Estimated by a model fitted to DFT

estimated r2SCAN+rVV10 predicts that Fm-3m Au(100) on R-3m KPrS2(10-14) (remark: this method failed a lab check: work of separation) has an ideal work of separation of 0.9 J/m².